Estimates, from a fitted model

Columns: ML-estimated band gap [electron volts]; ML-estimated shear modulus G [gigapascals]; ML-estimated highest phonon frequency [cm⁻¹]; ML-estimated bulk modulus [gigapascals]; ML-estimated enthalpy of formation ΔH_f [eV per atom]
ErGdMo₂O₉: 3.47 38.9 920 100 -2.81
Y₀.₆Ho₁.₄O₃ (Fm-3m): 5.30 68 620 150 -3.92
Sm₃FeS₆: 1.12 32.6 353 74 -1.94
Sr₅Mg₃Ge₄Se₁₆: 2.30 19.3 334 36 -1.30
Ag2CdSiS4: 2.72 17.5 533 61 -0.57
NaBi₄Cl₃O₄: 2.91 25.0 518 53 -1.39
SnPbSe2: 0.23 24.9 67.0 48 -0.46
Sr₁.₅₄₀₂Ca₀.₂₇₁₈H₂.₆₁₈Cl (P-3m1): 3.53 27.3 1120 38 -1.26